Estimates, from a fitted model

Columns: ML-estimated band gap E_g [electron volts]; ML-estimated total thermal conductivity [W/(m K)]
Zn0.202Hg0.8Te0.97Sb0.028: 0.25 0.8
Bi1.51Sb0.49Se3: 0.65 0.62
NaMgAl2F9: 11.5 4.0
LaOBr0.14I0.86: 4.8 2.6
Co0.5Ni0.5TiO3: 2.3 3.6
Pr2Ti2O7: 3.4 1.8
Dy0.9Ca0.1MnO3: 1.4 2.8
Rb6Dy21S34Cl: 2.4 1.4
CaEu2Mn2S6O: 1.2 1.5
Fm-3m PbTe0.55Se0.2975As0.0525S0.1: 0.32 0.9
Eu2CO2Cl1.9F0.1: 2.6 1.8
Ga3AlP4: 2.3 30
Lu0.1Ho0.9VO4: 3.8 7.1
Rb0.7Na0.3NdMo2O8: 3.8 2.2
Be0.9Hg0.1Te: 2.2 6.9
Al5Co2SO5: 2.4 5.3
rhombohedral NaSn4P3S12 (R3c, No. 161): 2.3 0.8
Cd(SbS2)2: 1.8 1.0
Ca2Yb0.02Fe0.98OsO6: 1.2 3.8
NaMnCs1.94Rb0.06N3O7: 2.8 1.0
LaP2GaO8: 6.9 2.9
Tl2.82Cs0.18NiI5: 1.5 0.34
Sm4GaPS9: 2.4 0.9
Rb2Zn2Se3O12: 4.5 1.5